Estimates from a network trained on simulations for materials that may not exist (not calculations)

formula & space group & case & functional & remark & result \\
\hline
CdS0.3125Se0.6875/In0.1875Ga0.8125As0.125Sb0.875 heterojunction on ZnS0.0625Te0.9375(001) & - & - & ML-HSE06 with spin–orbit coupling & this method failed a lab check & valence band step from In0.1875Ga0.8125As0.125Sb0.875 to CdS0.3125Se0.6875 -1.6 eV \\
Ir5AsSe5(001) slab & C2/m, No. 12 & - & ML-r2SCAN meta-GGA & - & electron work function 5.1 eV \\
trigonal neodymium oxyselenide (01-11) on a trigonal GST(0001) substrate & - & - & ML-r2SCAN+rVV10 & this method failed a lab check & work per unit area to separate the interface into two free surfaces 0.4 J/m2 \\
amorphous Ge15Si10Se75 & - & - & ML-r2SCAN+D3 & a learned potential made the glass & predicted electronic gap not counting tail states 1.8 eV \\
CaHf2O5(100) slab & P21/c, No. 14 & - & ML-RPBE & - & oxygen adsorption energy calculated with the RPBE functional 2.7 eV \\
glassy Fe-P-Co (38 at.% P and 10 at.% Co, balance Fe) & - & - & ML-r2SCAN meta-GGA & a learned potential made the glass & volumetric mass density 6.6 g/cm3 \\
Se-Ge-P glass (32 at.% Ge and 15 at.% P, balance Se) & - & - & ML-r2SCAN meta-GGA & a learned potential made the glass & dielectric constant κ (static) 12 \\
purple plague (111)/1L-MoSSe (Se side down) & - & - & ML-r2SCAN+rVV10 & - & unrelaxed work of separation W_sep 0.6 J/m2 \\
amorphous SiO2/HfO2 interface modified by an oxide layer of 50 at.% C and 50 at.% W on a cation basis & - & - & ML-r2SCAN meta-GGA & a learned potential made the glass; this method failed a lab check; the HfO2 is largely crystalline & Vth shift -0.34 V \\
Nb2FeRuSnSb & R3m, No. 160 & - & ML-r2SCAN+rVV10 & - & K0 171 GPa \\
LaMg2Cl7 & P41212 & - & ML-r2SCAN meta-GGA & - & optical dielectric constant 3.0 \\
BeZn3O4 & P-43m & Zn on O's site, in the growth that favours it most & ML-r2SCAN with HSE06 band edges & further charges may be stable & formation energy with the Fermi level at midgap 2.3 eV \\
Li6Sn2(BO3)4(SO4) & Fd-3 & - & ML-r2SCAN meta-GGA & - & predicted band gap Eg 4.7 eV \\
Al2VO4(AsO4) & C2 & - & ML-r2SCAN meta-GGA & - & optical dielectric constant calculated with r2SCAN 2.6 \\
amorphous Ta49Bi36Zn12Ti3 oxide & - & - & ML-r2SCAN with HSE06's shift & a learned potential made the glass; this method failed a lab check & predicted band gap energy by the Tauc method 4.1 eV \\
Sr2ScNbO6 & P21, No. 4 & - & ML-r2SCAN meta-GGA & - & me* 0.9 m_0 \\
Ba8Mg8S15Cl(110) slab & I-43m, No. 217 & - & ML-r2SCAN meta-GGA & - & electron work function 2.8 eV \\
aluminum antimonide/In0.5625Ga0.4375As heterojunction on InP(001) & - & - & ML-HSE06 with spin–orbit coupling & this method failed a lab check & valence band step from In0.5625Ga0.4375As to AlSb 0.4 eV \\
aluminum arsenide/Si0.125Ge0.875 heterojunction on Si0.65625Ge0.34375(001) & - & - & ML-HSE06 with spin–orbit coupling & this method failed a lab check & valence band step from Si0.125Ge0.875 to AlAs -1.1 eV \\
Ni4Si8O17(BO3)2 & P1, No. 1 & - & ML-r2SCAN meta-GGA & - & optical dielectric constant 2.6 \\
potassium tantalate/Ba0.5Pb0.5ZrO3 heterojunction on K0.5Ag0.5Ta0.75Sb0.25O3(001) & - & - & an ML model of a dielectric-dependent hybrid with spin–orbit coupling & this method failed a lab check & conduction band step from KTaO3 to Ba0.5Pb0.5ZrO3 1.1 eV \\
CrTa11N12 & C2, No. 5 & neutral V_N defect, N-rich chemical potentials & ML-r2SCAN meta-GGA & - & ΔEf 2.2 eV \\
Sc2TiN2 & P-3m1 & - & ML-r2SCAN meta-GGA & - & Drude plasma frequency calculated with r2SCAN 3.1 eV \\
β-AlIn0.5Ga0.5O3/β-Al1.25In0.5Ga0.25O3 heterojunction on β-Al1.5Ga0.5O3(001) & - & - & an ML model of a dielectric-dependent hybrid with spin–orbit coupling & this method failed a lab check & conduction band step from β-AlIn0.5Ga0.5O3 to β-Al1.25In0.5Ga0.25O3 0.4 eV \\
Co2CuGaF6 & C2/m, No. 12 & - & ML-r2SCAN meta-GGA & - & effective mass of holes 11 m_0 \\
Mn2Co4Si & R-3m & (11-20) surface & ML-r2SCAN meta-GGA & - & electron work function 4.6 eV \\
PdGeS3 & C2/m & Ge and Pd on each other's sites, charge: 0 & ML-r2SCAN+rVV10 & - & E_f (close antisite pair) 2.7 eV \\
trigonal magnesium chloride (0001) on a Ruddlesden-Popper Ba2ZrS4(001) substrate & - & - & ML-r2SCAN+rVV10 & this method failed a lab check & work per unit area to separate the interface into two free surfaces 0.2 J/m2 \\
CuInGeSe4 & I-4, No. 82 & - & ML-HSE06 hybrid DFT & - & optical dielectric constant 7.5 \\
hafnium(0001)/1L-Sb2Te3 & - & - & ML-r2SCAN+rVV10 & - & unrelaxed work of separation W_sep 3.6 J/m2 \\
Rh with F in solid solution (400 K) & - & - & ML-r2SCAN meta-GGA & - & Gibbs energy of GB segregation -1.4 eV \\
NaDyS2 & R-3m & (10-11) surface, from the bulk band edges & ML-r2SCAN meta-GGA & 4f levels left out & VBM depth below vacuum 5.4 eV \\